ML estimates for known or invented materials

With ML-DFT-r2SCAN, we obtain for neutral V_Co in Heusler Co2FeGa (Co-rich chemical potentials) a variation of the total magnetic moment of -1.37 Bohr magnetons.
Calculations on Sc4Zn3Sn [R-3m, No. 166] with ML-DFT-r2SCAN yield a wavelength of the reflectance dip of 429 nm.
Calculations on Sc4CTe2S [P21/m, No. 11] with ML-DFT-r2SCAN yield a reflectance at the dip of 29.7 %.
With ML-DFT-r2SCAN, we obtain for Ni5Zn6Al [Cmmm, No. 65] a r.m.s. Fermi speed of 6.42 ×10⁵ m/s.
Calculations on MnRhMoO6 [P3112, No. 151] with ML-r²SCAN+U yield a lattice vibrational free energy at 100 K of 70.1 meV/atom.
With ML-DFT-r2SCAN, we obtain for CaCuSn [Pnma, No. 62] a 650 nm reflectance of 45.0 %.
With ML-r²SCAN shifted to the HSE06 gap, we obtain for Cs3La3IBr2F9 [P-1, No. 2] a V-number of 41.0.
Calculations on Zn2Pt3 [Immm] with ML-DFT-r2SCAN yield a magnetization M of 0.000 μB/atom.